## InZnBiAs [I4/mmm, no. 139]
ML-r2SCAN+rVV10 results
cohesion energy calculated with SO coupling: 2.3 eV/atom

## MgSnAsP [Cc, no. 9]
ML-DFT-r2SCAN results
cohesion energy calculated with SO coupling: 3.2 eV/atom

## Ta3Sc2Sn3 [P63/mcm, no. 193]
ML-DFT-r2SCAN results
cohesion energy calculated with SO coupling: 5.2 eV/atom

## ScNbCo2 [P4/mmm]
ML-DFT-r2SCAN results
cohesion energy calculated with SO coupling: 5.1 eV/atom

## TiTeO5 [C2/c, no. 15]
ML-DFT-r2SCAN results
cohesion energy calculated with SO coupling: 4.9 eV/atom

## Mg4RhPd [I422, no. 97]
ML-DFT-r2SCAN results
cohesion energy calculated with SO coupling: 3.1 eV/atom

## LiYbW2O8 [P-1, no. 2]
ML-DFT-r2SCAN results
cohesion energy calculated with SO coupling: 6.1 eV/atom

## La6Pt5 [C2/m, no. 12]
ML-DFT-r2SCAN results
cohesion energy calculated with SO coupling: 5.5 eV/atom

## C32H24Br4N8O10Zn [P-1, no. 2]
ML-r2SCAN+rVV10 results
cohesion energy calculated with SO coupling: 5.0 eV/atom

## Ca6Cu4Sb12Pt9Au4 [P-1, no. 2]
ML-DFT-r2SCAN results
cohesion energy calculated with SO coupling: 4.0 eV/atom

## GeAs2O7 [P21]
ML-r2SCAN+rVV10 results
cohesion energy calculated with SO coupling: 4.4 eV/atom

## Te4PdPtS12 [Pmc21, no. 26]
ML-r2SCAN+rVV10 results
cohesion energy calculated with SO coupling: 3.1 eV/atom

## Ti45Te2Mo20Se3 [Amm2, no. 38]
ML-DFT-r2SCAN results
cohesion energy calculated with SO coupling: 5.0 eV/atom

## BaSnSb [P-6m2, no. 187]
ML-r2SCAN+rVV10 results
cohesion energy calculated with SO coupling: 3.5 eV/atom

## RbCd2F8 [P-1, no. 2]
ML-DFT-r2SCAN results
cohesion energy calculated with SO coupling: 2.8 eV/atom

## SbO(SO4)F [P21/c, no. 14]
ML-r2SCAN+rVV10 results
cohesion energy calculated with SO coupling: 4.1 eV/atom

## InAg14Au3 [Cmc21, no. 36]
ML-DFT-r2SCAN results
cohesion energy calculated with SO coupling: 3.0 eV/atom

## ZrTeS [C2/m, no. 12]
ML-r2SCAN+rVV10 results
cohesion energy calculated with SO coupling: 5.1 eV/atom

## YPt2NbAg2 [P-3m1, no. 164]
ML-DFT-r2SCAN results
cohesion energy calculated with SO coupling: 5.0 eV/atom

## Ti2AlSb3 [Fm-3m, no. 225]
ML-DFT-r2SCAN results
cohesion energy calculated with SO coupling: 3.8 eV/atom

## Lu12ScBi3Sb8 [P21/m, no. 11]
ML-DFT-r2SCAN results
cohesion energy calculated with SO coupling: 4.3 eV/atom

## Rb7BaZnCuSb4 [Pmc21, no. 26]
ML-r2SCAN+rVV10 results
cohesion energy calculated with SO coupling: 2.3 eV/atom

## Na2CdBiH [P21/m, no. 11]
ML-r2SCAN+rVV10 results
cohesion energy calculated with SO coupling: 1.9 eV/atom

## Zr3Ge4 [R-3, no. 148]
ML-DFT-r2SCAN results
cohesion energy calculated with SO coupling: 5.2 eV/atom

## WPdSi [Pnma, no. 62]
ML-DFT-r2SCAN results
cohesion energy calculated with SO coupling: 5.6 eV/atom

## Nd2NCl2 [Cccm, no. 66]
ML-r2SCAN+rVV10 results
cohesion energy calculated with SO coupling: 5.4 eV/atom

## V5MgZn6 [P4/m, no. 83]
ML-DFT-r2SCAN results
cohesion energy calculated with SO coupling: 2.9 eV/atom

## Ru5LaZn6 [Fmm2, no. 42]
ML-DFT-r2SCAN results
cohesion energy calculated with SO coupling: 3.7 eV/atom

## Gd24Ga8O47 [Pm, no. 6]
ML-DFT-r2SCAN results
cohesion energy calculated with SO coupling: 6.4 eV/atom

## Hf3GeC2 [P63/mmc, no. 194]
ML-DFT-r2SCAN results
cohesion energy calculated with SO coupling: 7.2 eV/atom

## CsCdThPSe2 [Cmcm]
ML-r2SCAN+rVV10 results
cohesion energy calculated with SO coupling: 4.2 eV/atom

## Zn10Ni2Bi5Pt3 [R3m]
ML-DFT-r2SCAN results
cohesion energy calculated with SO coupling: 2.5 eV/atom